Estimates, from a fitted model

# ML-estimated Debye θ [K]; ML-estimated formation enthalpy [eV/atom]; ML-estimated highest optical mode frequency [cm⁻¹]; ML-estimated bulk modulus B [GPa]
BaBi2, 140 -0.76 110 37
Ti$_{0.8}$Ga$_{0.2}$, 410 -0.26 290 110
BaSr$_2$, 130 -0.04 100 11
Rb$_{0.8}$Cs$_{0.2}$Cl, 160 -2.2 130 17
BRe$_2$Ta, 400 -0.46 470 360
Sr$_2$CuTe$_{0.83}$S$_{0.17}$O$_6$, 390 -2.2 830 120
Lu$_{0.4}$Pt$_{0.6}$, 240 -1.1 200 170
La(GeLi)2, 350 -0.66 370 56
Mo$_4$Re$_2$Se$_8$, 220 -0.63 340 51
BaPt$_4$Al$_{12}$, 380 -0.75 370 110
R-3c B$_{0.5}$Sr$_{0.4}$Ca$_{0.1}$V$_{0.98}$P$_{0.02}$O$_3$, 490 -2.9 1200 120
SrPtC, 260 -0.46 1200 100
F-43m Nb$_{0.792}$Ta$_{0.008}$CoSb, 370 -0.36 290 150
Dy$_4$Ni$_2$Ge$_4$Pb, 280 -0.8 250 90
YPRh, 310 -1.4 350 140
NiAs$_{0.96}$Au$_{0.04}$, 340 -0.33 280 130
As$_{12}$CeMnRu$_4$, 360 -0.49 320 120
Ca2CdSi3, 380 -0.40 400 63
Br2GeH10P2S11Sr2, 230 -0.61 2000 20
I4/mmm SrCu$_2$Sb$_{0.2}$As$_{1.8}$, 240 -0.58 200 63
Ba$_{0.7}$Sr$_{0.3}$Pb$_3$, 130 -0.45 130 34
Lu$_{0.64}$Sc$_{0.36}$MnSi, 370 -0.64 370 110
R-3m Gd$_2$Ni$_{6.58}$Co$_{0.42}$, 320 -0.33 280 130
TaSe$_{1.65}$S$_{0.35}$, 200 -1.0 340 49
I$_6$N$_2$Na$_8$Re, 170 -0.9 530 21
Te21Ru4Bi18, 150 -0.19 150 39
Ca$_5$In$_4$Bi$_5$, 160 -0.61 180 37
Ta$_3$Rh$_4$, 280 -0.54 260 250
HoAs12Os4, 350 -0.39 300 150
As2Cd2Sb4Sr5Zn2, 230 -0.8 190 44
Fdd2 AuClH$_5$OPSr$_5$, 280 -1.2 1300 44
ZrMn$_{0.94}$Cr$_{0.06}$Ge, 410 -0.66 300 130